Surrogate-model predictions

| formula | system | theory | result |
|---|---|---|---|
| wurtzite ZnO | Sr_Zn–P_O complex | ML-predicted HSE06 | binding energy Eb ((P_O-Sr_Zn)••• formed from P_O••• + Sr_Zn×, positive if bound) 0.72 eV |
| alpha-Al₂O₃ | Clᵢ–Ga_Al complex | estimated HSE06 | binding energy Eb ((Ga_Al-Clᵢ)′ formed from Ga_Al× + Clᵢ′, positive if bound) 0.37 eV |